Surrogate-model predictions

compound, theory, remark, work of separation per unit area [J m⁻²]
tetragonal Mo3B2 (201)/hexagonal NbN (10-12), ML-estimated r²SCAN+rVV10, -, 4.5
rhombohedral NiS (11-20)/β-PbF2 (111), ML-estimated r²SCAN+rVV10, this method failed a lab check: work of separation, 0.54
hexagonal CdSe (11-20)/rock-salt KI (110), ML-estimated r²SCAN+rVV10, -, 0.25
I-4 Ni3P(100) on Pm-3m AuZn(100), ML-estimated r²SCAN+rVV10, -, 3.29